Machine-learning estimates, not calculations

Q: What does surrogate r2SCAN+rVV10 give for I4/mmm In(110) on Pm-3m Ni3Si(100)?
A: The W_sep is 3.39 J/m².

Q: What does surrogate r2SCAN+rVV10 give for YCo5(11-21) [P6/mmm] on top of Sr2Ge(010) [Pnma] (remark: this method failed a lab check: work of separation)?
A: The W_sep is 2.28 J/m².

Task: estimate the surrogate r2SCAN+rVV10 result for KAuO2(010) [Pmmm] on top of SrZrO3(100) [Pm-3m].
Answer: W_sep 0.5 J/m²

Task: estimate the surrogate r2SCAN+rVV10 result for Pm-3m RuAl(110) on P63/mmc LiO(11-20) (remark: this method failed a lab check: work of separation).
Answer: W_sep 4.84 J/m²

Q: What does surrogate r2SCAN+rVV10 give for NbN(10-12) [P-6m2] on top of Cu2ZnSnSe4(100) [I-4] (remark: this method failed a lab check: work of separation)?
A: The W_sep is 2.48 J/m².

Q: What does surrogate r2SCAN+rVV10 give for Li2Te(111) [Fm-3m] on top of CeO2(111) [Fm-3m]?
A: The W_sep is 0.68 J/m².

Q: What does surrogate r2SCAN+rVV10 give for Dy(10-11) [P6_3/mmc] on top of ErMg(110) [Pm-3m]?
A: The W_sep is 1.97 J/m².

Task: estimate the surrogate r2SCAN+rVV10 result for Li3N(11-20) [P6/mmm] on top of TmOI(001) [P4/nmm].
Answer: W_sep 0.63 J/m²

Q: What does surrogate r2SCAN+rVV10 give for the Sr(111)–BeO(10−10) interface (remark: this method failed a lab check: a work of adhesion's change between two substrates)?
A: The W_sep is 0.51 J/m².

Task: estimate the surrogate r2SCAN+rVV10 result for TmOI(001) [P4/nmm] on top of LaAlO3(110) [Pm-3m].
Answer: W_sep 0.33 J/m²

Q: What does surrogate r2SCAN+rVV10 give for P63/mmc MoS2(0001) on Fm-3m Rb2S(110)?
A: The W_sep is 0.33 J/m².

Task: estimate the surrogate r2SCAN+rVV10 result for Zn(0001) [P6_3/mmc] on top of ErMg(100) [Pm-3m].
Answer: W_sep 2.33 J/m²

Task: estimate the surrogate r2SCAN+rVV10 result for Cd(10-11) [P6_3/mmc] on top of HoTe(100) [Fm-3m].
Answer: W_sep 1.06 J/m²

Q: What does surrogate r2SCAN+rVV10 give for TiAlN2(001) [P4/mmm] [rock salt (100)] on top of LaZn5(0001) [P6/mmm]?
A: The W_sep is 1.93 J/m².

Q: What does surrogate r2SCAN+rVV10 give for ThN(111) [Fm-3m] on top of CdP2(100) [Pna2_1] (remark: this method failed a lab check: work of separation)?
A: The W_sep is 1.83 J/m².

Task: estimate the surrogate r2SCAN+rVV10 result for NaF(100) [Fm-3m] on top of Cs2SnCl6(100) [Fm-3m].
Answer: W_sep 0.17 J/m²

Task: estimate the surrogate r2SCAN+rVV10 result for TiTc(100) [Pm-3m] on top of FePd(101) [P4/mmm].
Answer: W_sep 4.45 J/m²

Q: What does surrogate r2SCAN+rVV10 give for Pm-3m VRh3(111) on P-3m1 SrZn2P2(0001) (remark: this method failed a lab check: work of separation)?
A: The W_sep is 2.41 J/m².

Q: What does surrogate r2SCAN+rVV10 give for PdHg(110) [P4/mmm] on top of Co2MnGe(110) [Fm-3m]?
A: The W_sep is 2.61 J/m².

Task: estimate the surrogate r2SCAN+rVV10 result for P42/mnm Ti2N(111) on P63/mmc Be(0001).
Answer: W_sep 3.54 J/m²

Task: estimate the surrogate r2SCAN+rVV10 result for C2/m Ta2Te3(20-1) on Im-3m Mo(110).
Answer: W_sep 1.65 J/m²

Task: estimate the surrogate r2SCAN+rVV10 result for Ir(100) [Fm-3m] on top of CuS(0001) [P6_3/mmc].
Answer: W_sep 2.53 J/m²

Q: What does surrogate r2SCAN+rVV10 give for NiAl(110) [Pm-3m] on top of VH2(111) [Fm-3m]?
A: The W_sep is 2.35 J/m².

Q: What does surrogate r2SCAN+rVV10 give for V3B4(112) [Immm] on top of Ti3SiC2(0001) [P6_3/mmc]?
A: The W_sep is 5.1 J/m².